Values estimated by a neural network for real and hypothetical materials.

| Formula | Space group | Case | Theory | Result |
|---|---|---|---|---|
| CsCuGeS3 | P4cc | temperature: 300 | ML-r2SCAN meta-GGA | average lattice thermal conductivity κL at room temperature without isotope scattering (Boltzmann transport equation, r2SCAN) 0.66 W m⁻¹ K⁻¹ |
| CsTm4HfCuS9 | Cmcm | - | ML-r2SCAN+rVV10 | average lattice thermal conductivity κL at room temperature without isotope scattering (Boltzmann transport equation, r2SCAN) 2.48 W m⁻¹ K⁻¹ |
| Be7ZnTe8 | Cm | - | ML-r2SCAN meta-GGA | average lattice thermal conductivity κL at room temperature without isotope scattering (Boltzmann transport equation, r2SCAN) 29.1 W m⁻¹ K⁻¹ |
| LaIr4Ge3P9 | R3 | T/K = 300 | ML-r2SCAN meta-GGA | monoisotopic lattice thermal conductivity 15.4 W m⁻¹ K⁻¹ |